# Values estimated by a neural network for known or invented materials

crystal, space group, system, theory, surface energy [J/m2]
tetragonal Al6Cd2As12RuPb2, No. 99, (103) face, ML-r²SCAN+rVV10, 0.79